Estimated by a model fitted to DFT

## C in Fd-3m, vacancy of C next to interstitial Na
estimated HSE06 results
remark: shallow levels aren't counted
(−/2−) thermodynamic transition level above the valence band edge: 5.25 eV

## In2O3 (indium(III) oxide) in Ia-3, P diffusing interstitially, bixbyite, +3 charge state
ML-estimated HSE06 results
migration barrier: 1.61 eV

## hexagonal boron nitride, Mg–Ge defect pair (MgB–GeB)
ML-predicted HSE06 results
binding energy for (Ge_{B}–Mg_{B})′′ formed from Ge_{B}′ + Mg_{B}′ (energy cost of separating the pair): -0.04 eV

## romarchite (stannous oxide), Fe–B defect pair (Fe_{i}–B_{Sn})
ML-predicted HSE06 results
binding energy for (B_{Sn}–Fe_{i})^{•} formed from B_{Sn}′ + Fe_{i}^{••} (energy cost of separating the pair): 1.56 eV

## α-quartz SiO2 in P3221, Al on Si's site next to Y on Si's site
surrogate HSE06 results
remark: shallow levels aren't counted
(+/0) thermodynamic transition level above the valence band edge: 1.07 eV

## Cu2O (copper(I) oxide) in Pn-3m, In diffusing interstitially, cuprite, +3 charge state
ML-r2SCAN results
migration barrier: 0.5 eV

## monoclinic hafnia in P21/c, Ta–Nb defect pair (TaHf–NbHf)
estimated HSE06 results
binding energy for (Nb_{Hf}–Ta_{Hf})^{••} formed from Nb_{Hf}^{•} + Ta_{Hf}^{•} (energy cost of separating the pair): -0.15 eV

## HfZrO4 (HZO) in Pc, Fe–Cu defect pair (FeHf–CuHf), atomically ordered alloy
ML-predicted HSE06 results
remark: shallow levels aren't counted
(−/2−) thermodynamic transition level above the valence band edge: 1.27 eV

## GaAs in F-43m, Pd migration by the interstitial mechanism, zinc-blende, charge +2
surrogate HSE06 results
migration barrier: 0.66 eV

## bixbyite scandia, Li–Mo defect pair (Li_{i}–Mo_{Sc})
ML-predicted HSE06 results
binding energy for (Mo_{Sc}–Li_{i})^{••••} formed from Mo_{Sc}^{•••} + Li_{i}^{•} (energy cost of separating the pair): -0.56 eV

## 4H-silicon carbide, interstitial Na neighboring a vanadium dopant on a Si site
surrogate HSE06 results
remark: shallow levels aren't counted
(2+/+) thermodynamic transition level above the valence band edge: 0.64 eV

## Au in Fm-3m, Ca migration by the vacancy mechanism, fcc, on Au's site, paired with a vacancy of Au
ML-r2SCAN results
migration barrier: 0.96 eV

## Ga2O3 (gallium(III) oxide) in C2/m, vacancy-mediated Ni diffusion on the Ga sublattice, β-phase, -2 charge state
surrogate r2SCAN results
migration barrier: 2.31 eV

## GeO2 (germania) in P42/mnm, C diffusing interstitially, rutile, +2 charge state
ML-r2SCAN results
migration barrier: 1.5 eV

## zinc-blende GaP in F-43m, Fe on Ga's site next to a vacancy of P
surrogate HSE06 results
binding energy for neutral defects (energy cost of separating the pair): 1.59 eV

## ZrO2 in P42/nmc, S migration by the interstitial mechanism, tetragonal, charge +2
ML-estimated HSE06 results
migration barrier: 1.55 eV